Q: What does ML-r²SCAN with hybrid band edges give for Nb$_{0.9}$Ho$_{0.1}$O$_{2.4}$ in contact with 1L WS$_2$ (remark: a learned potential made the glass; this method failed a lab check; 4f levels left out)?
A: The electron barrier is 0.07 eV.

Q: What does ML-r²SCAN with hybrid band edges give for Ti$_{0.9}$Sm$_{0.1}$O$_{1.95}$ in contact with GaN (remark: a learned potential made the glass; this method failed a lab check; 4f levels left out)?
A: The electron barrier is 0.67 eV.

Task: estimate the ML-r²SCAN with hybrid band edges result for amorphous La2O3 on monolayer MoTe2 (remark: a learned potential made the glass; this method failed a lab check).
Answer: electron barrier 3.17 eV

Task: estimate the ML-r²SCAN with hybrid band edges result for Al$_{0.7}$Si$_{0.3}$O$_{1.65}$ in contact with InGaP$_2$ (remark: a learned potential made the glass; this method failed a lab check).
Answer: electron barrier 2.84 eV

Q: What does ML-r²SCAN with hybrid band edges give for amorphous Hf1O0.8N0.8 on monolayer MoSe2 (remark: a learned potential made the glass; this method failed a lab check)?
A: The electron barrier is 1.26 eV.

Q: What does ML-r²SCAN with hybrid band edges give for amorphous Zr0.6Al0.4O1.8 on 4H-SiC (remark: a learned potential made the glass; this method failed a lab check)?
A: The electron barrier is 0.69 eV.

Q: What does ML-r²SCAN with hybrid band edges give for amorphous In0.9Sr0.1O1.45 on 4H-SiC (remark: a learned potential made the glass; this method failed a lab check)?
A: The electron barrier is -1.85 eV.

Q: What does ML-r²SCAN with hybrid band edges give for Ca$_{0.6}$Zr$_{0.4}$O$_{1.4}$ in contact with SiGe (remark: a learned potential made the glass; this method failed a lab check)?
A: The electron barrier is 1.93 eV.

Task: estimate the ML-r²SCAN with hybrid band edges result for In$_{0.7}$Ta$_{0.3}$O$_{1.54}$N$_{0.17}$ in contact with GaN (remark: a learned potential made the glass; this method failed a lab check).
Answer: electron barrier -0.57 eV

Task: estimate the ML-r²SCAN with hybrid band edges result for Ge$_{0.9}$Al$_{0.1}$O$_{1.95}$ in contact with 1L MoS$_2$ (remark: a learned potential made the glass; this method failed a lab check).
Answer: electron barrier 0.84 eV

Q: What does ML-r²SCAN with hybrid band edges give for Hf$_{0.6}$La$_{0.4}$O$_{1.8}$ in contact with 4H-SiC (remark: a learned potential made the glass; this method failed a lab check)?
A: The electron barrier is 0.61 eV.

Q: What does ML-r²SCAN with hybrid band edges give for B$_{0.8}$Sc$_{0.2}$O$_{1.5}$ in contact with GaN (remark: a learned potential made the glass; this method failed a lab check)?
A: The electron barrier is 3.94 eV.

Task: estimate the ML-r²SCAN with hybrid band edges result for Mg$_{0.8}$In$_{0.2}$O$_{1.1}$ in contact with Si (remark: a learned potential made the glass; this method failed a lab check).
Answer: electron barrier 0.17 eV

Q: What does ML-r²SCAN with hybrid band edges give for Ti$_{0.7}$Si$_{0.3}$O$_{1.22}$N$_{0.52}$ in contact with 1L MoS$_2$ (remark: a learned potential made the glass; this method failed a lab check)?
A: The electron barrier is 0.63 eV.

Task: estimate the ML-r²SCAN with hybrid band edges result for Hf$_{0.8}$Ga$_{0.2}$O$_{1.9}$ in contact with 1L WSe$_2$ (remark: a learned potential made the glass; this method failed a lab check).
Answer: electron barrier 1.29 eV

Task: estimate the ML-r²SCAN with hybrid band edges result for amorphous Hf0.6Pr0.4O1.8 on Ge (remark: a learned potential made the glass; this method failed a lab check; 4f levels left out).
Answer: electron barrier 2.78 eV

Task: estimate the ML-r²SCAN with hybrid band edges result for SmN$_{0.6}$O$_{0.6}$ in contact with 1L MoS$_2$ (remark: a learned potential made the glass; this method failed a lab check; 4f levels left out).
Answer: electron barrier 1.75 eV

Q: What does ML-r²SCAN with hybrid band edges give for Y$_{0.7}$Al$_{0.3}$O$_{1.09}$N$_{0.27}$ in contact with GaN (remark: a learned potential made the glass; this method failed a lab check)?
A: The electron barrier is 1.36 eV.

Task: estimate the ML-r²SCAN with hybrid band edges result for Sn$_{0.3}$Hf$_{0.7}$O$_2$ in contact with SiGe (remark: a learned potential made the glass; this method failed a lab check).
Answer: electron barrier 0.93 eV

Q: What does ML-r²SCAN with hybrid band edges give for amorphous NbTaO5 on monolayer WS2 (remark: a learned potential made the glass; this method failed a lab check)?
A: The electron barrier is 0.17 eV.

Q: What does ML-r²SCAN with hybrid band edges give for Nb$_{0.7}$Y$_{0.3}$O$_{2.2}$ in contact with InAlAs$_2$ (remark: a learned potential made the glass; this method failed a lab check)?
A: The electron barrier is 0.64 eV.

Q: What does ML-r²SCAN with hybrid band edges give for Al$_{0.5}$B$_{0.5}$O$_{0.6}$N$_{0.6}$ in contact with GaN (remark: a learned potential made the glass; this method failed a lab check)?
A: The electron barrier is 2.91 eV.

Q: What does ML-r²SCAN with hybrid band edges give for amorphous Si0.8Zr0.2O2 on Si (remark: a learned potential made the glass; this method failed a lab check)?
A: The electron barrier is 2.59 eV.

Q: What does ML-r²SCAN with hybrid band edges give for Si$_{0.8}$Sc$_{0.2}$O$_{1.38}$N$_{0.35}$ in contact with GaN (remark: a learned potential made the glass; this method failed a lab check)?
A: The electron barrier is 3.21 eV.

Q: What does ML-r²SCAN with hybrid band edges give for Hf$_{0.6}$Sc$_{0.4}$O$_{1.1}$N$_{0.47}$ in contact with Si$_3$Ge (remark: a learned potential made the glass; this method failed a lab check)?
A: The electron barrier is 1.32 eV.

Task: estimate the ML-r²SCAN with hybrid band edges result for Si$_2$La$_2$O$_7$ in contact with GaP (remark: a learned potential made the glass; this method failed a lab check).
Answer: electron barrier 2.25 eV

Task: estimate the ML-r²SCAN with hybrid band edges result for Ta$_{0.6}$Ge$_{0.4}$O$_{1.67}$N$_{0.42}$ in contact with GaN (remark: a learned potential made the glass; this method failed a lab check).
Answer: electron barrier 1.07 eV

Q: What does ML-r²SCAN with hybrid band edges give for Ba$_2$Ta$_2$O$_7$ in contact with GaN (remark: a learned potential made the glass; this method failed a lab check)?
A: The electron barrier is 1.89 eV.

Q: What does ML-r²SCAN with hybrid band edges give for amorphous Tb0.8Ga0.2O1.5 on Ge (remark: a learned potential made the glass; this method failed a lab check; 4f levels left out)?
A: The electron barrier is 2.26 eV.

Task: estimate the ML-r²SCAN with hybrid band edges result for B$_2$Ti$_2$O$_7$ in contact with Ge (remark: a learned potential made the glass; this method failed a lab check).
Answer: electron barrier 1.69 eV

Task: estimate the ML-r²SCAN with hybrid band edges result for Si$_{0.6}$Zr$_{0.4}$O$_{1.22}$N$_{0.52}$ in contact with GaN (remark: a learned potential made the glass; this method failed a lab check).
Answer: electron barrier 1.98 eV

Q: What does ML-r²SCAN with hybrid band edges give for Si$_{0.6}$Sr$_{0.4}$O$_{0.97}$N$_{0.42}$ in contact with Ge (remark: a learned potential made the glass; this method failed a lab check)?
A: The electron barrier is 2.90 eV.